Estimates for ideal, clean interfaces

1. film of FeSn(101̄0) on Mo(110): ML-estimated r2SCAN+rVV10 work of interfacial separation 3.1 J m⁻²
2. Pm-3m LaPb3(100) on Ccce AuSn4(001): ML-estimated r2SCAN+rVV10 work of interfacial separation 1.3 J m⁻²